Estimates for ideal, clean interfaces

rhombohedral B$_{13}$C$_2$(01-12) with a cubic Au(111) overlayer | ML-estimated r2SCAN+rVV10 | work of separation: 2.8 J/m²
orthorhombic GdGaO$_3$(001) with a tetragonal InGaSb$_2$(100) [zincblende (110)] overlayer | ML-estimated r2SCAN+rVV10 | work of separation: 0.7 J/m²
cubic Si(110) with a cubic Ba$_2$MgWO$_6$(111) overlayer | ML-estimated r2SCAN+rVV10 | work of separation: 0.9 J/m²
Pm-3n Mo3Si(111) on Fm-3m Al(111) | ML-estimated r2SCAN+rVV10 | work of separation: 3.9 J/m²
Fe(110)/VB(111) (CrB structure) | ML-estimated r2SCAN+rVV10 (remark: this method has passed no lab check, and failed one on pairs that react) | work of separation: 5.1 J/m²
rock-salt ThGe(100) on top of tetragonal K2PtCl4(001) | ML-estimated r2SCAN+rVV10 (remark: this method failed a lab check: work of separation) | work of separation: 0.8 J/m²
orthorhombic ScAlO$_3$(001) with a cubic TiRu(110) overlayer | ML-estimated r2SCAN+rVV10 (remark: this method failed a lab check: work of separation) | work of separation: 2.6 J/m²
orthorhombic Zn$_2$PN$_3$(100) with a cubic Pd$_3$Sn(111) overlayer | ML-estimated r2SCAN+rVV10 (remark: this method failed a lab check: work of separation) | work of separation: 1.4 J/m²
I4/mmm ZrAl3(101) on Pm-3m BaMoO3(100) | ML-estimated r2SCAN+rVV10 | work of separation: 2.3 J/m²
hexagonal YGa$_2$(0001) with an orthorhombic Pt$_3$Ge$_2$(001) overlayer | ML-estimated r2SCAN+rVV10 | work of separation: 2.8 J/m²
orthorhombic ZnAs(100) with a hexagonal AlTi$_4$N$_3$(0001) overlayer | ML-estimated r2SCAN+rVV10 (remark: this method failed a lab check: work of separation) | work of separation: 3.1 J/m²
orthorhombic YF$_3$(010) with a cubic NdSe(100) overlayer | ML-estimated r2SCAN+rVV10 (remark: this method failed a lab check: work of separation) | work of separation: 0.7 J/m²
hexagonal Sr(0001) with a cubic LuRh$_2$(100) overlayer | ML-estimated r2SCAN+rVV10 | work of separation: 2.4 J/m²
orthorhombic TlI(001) with a cubic Pt(111) overlayer | ML-estimated r2SCAN+rVV10 (remark: this method failed a lab check: work of separation) | work of separation: 1.1 J/m²
tetragonal Bi$_2$OS$_2$(001) with a cubic Fe$_4$N(100) overlayer | ML-estimated r2SCAN+rVV10 (remark: this method failed a lab check: work of separation) | work of separation: 2.6 J/m²
orthorhombic TlI(001) with an orthorhombic BaPd(010) overlayer | ML-estimated r2SCAN+rVV10 (remark: this method failed a lab check: work of separation) | work of separation: 0.7 J/m²
orthorhombic NiB(010) with a hexagonal HfB$_2$(10-11) overlayer | ML-estimated r2SCAN+rVV10 | work of separation: 3.6 J/m²
rhombohedral Al$_2$O$_3$(01-12) with a tetragonal WB(001) overlayer | ML-estimated r2SCAN+rVV10 (remark: this method failed a lab check: work of separation) | work of separation: 1.6 J/m²
Cmcm CrB(111) on Pm-3m BaSnO3(110) | ML-estimated r2SCAN+rVV10 (remark: this method failed a lab check: work of separation) | work of separation: 2.2 J/m²
cubic AlSb(110) with a hexagonal Cd(10-11) overlayer | ML-estimated r2SCAN+rVV10 (remark: this method failed a lab check: work of separation) | work of separation: 0.9 J/m²
orthorhombic BaSi$_2$O$_5$(100) with an orthorhombic BaI$_2$(001) overlayer | ML-estimated r2SCAN+rVV10 | work of separation: 0.4 J/m²
cubic ScPtSb(110) with an orthorhombic BaZnOS(110) overlayer | ML-estimated r2SCAN+rVV10 | work of separation: 1.4 J/m²
orthorhombic Ba$_2$ZnSb$_2$(010) with a tetragonal CaWO$_4$(112) overlayer | ML-estimated r2SCAN+rVV10 | work of separation: 0.8 J/m²
tetragonal La$_2$O$_2$Te(101) with a tetragonal Nb$_4$N$_5$(100) overlayer | ML-estimated r2SCAN+rVV10 (remark: this method failed a lab check: work of separation) | work of separation: 1.5 J/m²
trigonal BaZnO$_2$(10-10) with a hexagonal K$_3$P(10-10) overlayer | ML-estimated r2SCAN+rVV10 | work of separation: 1.1 J/m²
orthorhombic ZrSi(010) with a hexagonal Ti$_2$AlC(0001) overlayer | ML-estimated r2SCAN+rVV10 | work of separation: 4.3 J/m²
cubic LaRh$_2$(111) with a hexagonal Cd(0001) overlayer | ML-estimated r2SCAN+rVV10 | work of separation: 2.3 J/m²
hexagonal AlN(10-10) with a cubic ScPt(110) overlayer | ML-estimated r2SCAN+rVV10 (remark: this method failed a lab check: work of separation) | work of separation: 2 J/m²
cubic DyH$_2$(110) with a cubic Sr$_3$SnO(110) overlayer | ML-estimated r2SCAN+rVV10 | work of separation: 0.9 J/m²
P6/mmm YbSi2(10-11) on Pnma GdScO3(100) | ML-estimated r2SCAN+rVV10 (remark: this method failed a lab check: work of separation) | work of separation: 1.3 J/m²
P6/mmm NbAu2(11-20) on I4mm BaSrTi2O6(100) [perovskite (110)] | ML-estimated r2SCAN+rVV10 (remark: this method failed a lab check: work of separation) | work of separation: 1.5 J/m²
cubic BaTe(100) with a tetragonal SmSF(001) overlayer | ML-estimated r2SCAN+rVV10 | work of separation: 0.3 J/m²